At the ML-r²SCAN+U level, NiMoF6 [Fm-3m] shows a hole mass of 10.9 m_e.
At the ML-r2SCAN level, Th2Mn3Al [C2/m] shows a mean linear thermal expansion at 300 K of 12.7 ppm/K.
According to ML-r²SCAN+rVV10, a-Fe27Se32Te41 (remark: a learned potential made the glass) has a density of 5.36 g/cm³.
According to ML-HSE06, Sc3Be2Cu9Hg2S13 [Cc] has a predicted band gap of 2.00 eV.
At the ML-r²SCAN+U level, Bi2NiCaO6 [R-3] (remark: without LO-TO splitting) shows a highest zone-center phonon frequency of 552 cm⁻¹.
At the ML-r²SCAN+U level, Li2O3 [Pbca] shows a formation energy of -1.19 eV per atom.
According to ML-r2SCAN, SrSc2Se4 [Fd-3m] (at 300 K) has an isotopically pure lattice thermal conductivity of 2.21 W/(m K).
At the ML-HSE06 level, Dy at the Cu position in MgCuP [Pnma] (remark: further charges may be stable; 4f levels left out) shows a transition level above valence band (+1/0) of 0.46 eV.
At the ML-r²SCAN+rVV10 level, a dilute Cu impurity in bismuth [C2/m] shows a heat of solution from its element of 1.14 eV.
At the ML model of a dielectric-dependent hybrid + spin-orbit coupling level, LaGa0.75In0.25O3/La0.5Bi0.5ScO3 (substrate: SrTiO3(001)) (remark: this method failed a lab check) shows a hole barrier from the first layer into the second of -0.97 eV.
At the ML-r²SCAN+rVV10 level, amorphous S68B26W6 oxynitride with 62% N (remark: a learned potential made the glass) shows a formation energy of -0.93 eV/atom.
At the ML-r²SCAN+rVV10 with HSE06 band edges level, a Cu interstitial in Rb2Cu2SeS [Amm2] (remark: further charges may be stable) shows a transition level above valence band (+1/0) of 1.85 eV.
At the ML-RPBE level, the (101) surface of Li4PdH5 [I4/m] shows an adsorption energy of H by RPBE of 0.06 eV.
At the ML-r²SCAN+U on a learned potential's paths level, migration of the O vacancy in MoCuO2 [R-3m] (path: the easiest) shows a migration barrier of 1.87 eV.
According to ML-HSE06, In at the Sn position in Ba3Sn2 [P4_32_12] (remark: further charges may be stable) has a transition level above valence band (0/-1) of 0.36 eV.
At the ML-r²SCAN+rVV10 with HSE06 band edges level, Cmce FeSi2(010) on R-3c LaAlO3(10-14) shows a valence offset (film less substrate) of 3.60 eV.